* interface of GaAs with In0.5Al0.5As0.6875P0.3125, pseudomorphic on GaAs(001): ML-HSE06 + SOC (remark: this method failed a lab check) electron barrier from the first layer into the second 0.22 eV
* interface of InAsP (P content 6.25%) with AlGaSb (Al content 18.75%), pseudomorphic on GaSb(110): ML-HSE06 + SOC (remark: this method failed a lab check) electron barrier from the first layer into the second 1.07 eV
* interface of InGaAs (In content 93.75%) with InAlAs (In content 43.75%), pseudomorphic on InP(001): ML-HSE06 + SOC (remark: this method failed a lab check) electron barrier from the first layer into the second 0.78 eV
* Hg0.375Cd0.625Te/CdSe0.8125Te0.1875 on CdTe(110): ML-HSE06 + SOC (remark: this method failed a lab check) electron barrier from the first layer into the second -0.25 eV
* interface of Zn0.1875Cd0.0625Mg0.75Te with InAlSb (In content 87.5%), pseudomorphic on InSb(110): ML-HSE06 + SOC (remark: this method failed a lab check) electron barrier from the first layer into the second -0.97 eV
* interface of ZnCdSe (Zn content 87.5%) with Zn0.5625Mg0.4375S0.3125Se0.5Te0.1875, pseudomorphic on GaAs(001): ML-HSE06 + SOC (remark: this method failed a lab check) electron barrier from the first layer into the second 0.30 eV
* interface of In0.5Ga0.5As0.9375Sb0.0625 with In0.4375Al0.5625As0.875P0.125, pseudomorphic on GaSb(001): ML-HSE06 + SOC (remark: this method failed a lab check) electron barrier from the first layer into the second 0.67 eV
* interface of InGaN (In content 37.5%) with GaN, pseudomorphic on In0.0625Al0.9375N(0001): ML-HSE06 + SOC (remark: this method failed a lab check) electron barrier from the first layer into the second 0.99 eV
* interface of InGaSb (In content 18.75%) with In0.25Al0.75As0.5Sb0.5, pseudomorphic on GaSb(001): ML-HSE06 + SOC (remark: this method failed a lab check) electron barrier from the first layer into the second 0.34 eV
* In0.25Al0.3125Ga0.4375As0.6875Sb0.3125/In0.875Al0.125P on In0.5Ga0.5As(001): ML-HSE06 + SOC (remark: this method failed a lab check) electron barrier from the first layer into the second -0.09 eV
* interface of AlP with AlGaAs (Al content 25%), pseudomorphic on GaAs(001): ML-HSE06 + SOC (remark: this method failed a lab check) electron barrier from the first layer into the second 0.53 eV
* interface of In0.125Ga0.875As0.1875Sb0.8125 with In0.625Al0.1875Ga0.1875P, pseudomorphic on In0.25Al0.75As(001): ML-HSE06 + SOC (remark: this method failed a lab check) electron barrier from the first layer into the second -0.01 eV
* interface of InAlAs (In content 75%) with In0.25Al0.25Ga0.5As0.9375Sb0.0625, pseudomorphic on InP(001): ML-HSE06 + SOC (remark: this method failed a lab check) electron barrier from the first layer into the second 0.16 eV
* interface of SiGe (Ge content 53.125%) with SnGe (Ge content 50%), pseudomorphic on Si(001): ML-HSE06 + SOC (remark: this method failed a lab check) electron barrier from the first layer into the second -0.06 eV
* interface of InGaSb (In content 50%) with InAlAs (In content 81.25%), pseudomorphic on InAs(110): ML-HSE06 + SOC (remark: this method failed a lab check) electron barrier from the first layer into the second -0.67 eV
* In0.4375Ga0.5625As/InAs0.125P0.875 on InP(110): ML-HSE06 + SOC (remark: this method failed a lab check) electron barrier from the first layer into the second 0.27 eV